Formula  Method  Energy per unit interface area [J m⁻²]
film of LuSi on diamond(001)  ML-r²SCAN  3.78
film of TiAl on InGaAs2(001)  ML-r²SCAN  0.28
film of Ru on ZnO(000-1)  ML-r²SCAN  2.44
film of HfNi2Si2 on BAs(110)  ML-r²SCAN  1.47